Please note that all values here are machine-learned estimates of the indicated method's results, not actual calculations or measurements. Some random noise has been added.

The surrogate HSE06 data give the neutral-state binding energy for a pair of adjacent defects in cuprite Cu2O comprising an interstitial Li atom and Bi occupying one Cu site as about 1.1 eV.
The surrogate HSE06 prediction for the binding energy of one F atom in an interstitial position in the first coordination shell of the Bi_Te substitutional defect in zinc-blende ZnTe (remark: all defects neutral) is about 1.5 eV.
System: a complex of a single Co atom replacing Be and interstitial Cu at nearest-neighbour separation in BeO (P63mc); functional: surrogate HSE06; neutral-pair binding energy (positive when the pair is more stable than its separate neutral parts): 2.1 eV.
Using surrogate HSE06, we find that the pairing energy (isolated neutral defects minus neutral pair, positive if bound) for the Sb_Sr substitutional defect immediately neighbouring a single Ti vacancy in SrTiO3 is 4.8 eV.
We report the surrogate HSE06 neutral-state binding energy for the first-neighbour pair formed by vanadium on the Si sublattice and a single Te atom replacing C in SiC (F-43m) as about 1.2 eV.
For the V_Zr defect and the Mo_Zr substitutional defect on neighbouring sites in monoclinic ZrO2 (remark: all defects neutral), the surrogate HSE06 binding energy is 2.5 eV.
We report the surrogate HSE06 pair binding strength (energy by which the neutral pair lies below its separate neutral constituents) for As substituting for Ti with the Pt-on-Ti substitution as its nearest neighbour in rutile TiO2 as 2.7 eV.
Surrogate HSE06 puts the neutral-pair binding energy for Br substituting for O directly beside Br occupying one O site in Ga2O3 (C2/m) at about -1.2 eV.
For a system consisting of a single Sb atom replacing B and a single Br atom replacing N side by side in bulk hexagonal BN, the surrogate HSE06 defect binding energy (pair and separate parts all uncharged, positive means bound) is 3.9 eV.
We report the surrogate HSE06 neutral complex binding energy for 3C-SiC with Cl substituting for C sitting right next to a single H interstitial as about 1.2 eV.
We consider β-Ga2O3 containing Ni occupying one Ga site and a single Sb atom replacing O as nearest neighbours, for which the surrogate HSE06 pairing energy (isolated neutral defects minus neutral pair, positive if bound) is about 0.6 eV.
Density functional theory with surrogate HSE06 puts the neutral complex binding energy for Li at an interstitial site in the first coordination shell of the Bi_O substitutional defect in wurtzite ZnO at 1.4 eV.
For the pair binding energy for the first-neighbour pair formed by one Sr atom in place of a host Cu atom and Nb at an interstitial site in Cu2O (Pn-3m) (remark: all defects neutral), the surrogate HSE06 value is 1.82 eV.
Going by surrogate HSE06, the neutral complex binding energy for the first-neighbour pair formed by one Ti atom in an interstitial position and Mn occupying one Hf site in HfZrO4 (Pc) should be 6.3 eV.
With surrogate HSE06, the binding energy (separated minus paired, all defects neutral) for the Zn_Ti substitutional defect as a nearest neighbour of Ag occupying one Sr site in tetragonal SrTiO3 is about -0.31 eV.
For the neutral-state binding energy for the 1NN complex of an interstitial Zr atom with Te substituting for O in rock-salt MgO, the surrogate HSE06 value is about 1.5 eV.
In the surrogate HSE06 description of substitutional Cr on the Zr site in the first coordination shell of Te substituting for O in zircon, ZrSiO4, the binding energy (neutral pair relative to its separate neutral parts, positive if bound) is about 2.7 eV.
For a defect pair in monolayer WS2 with an extra Fe atom on the monolayer next to Ge on the W sublattice (remark: all defects neutral), we find the surrogate HSE06 pair binding energy to be 4.1 eV.
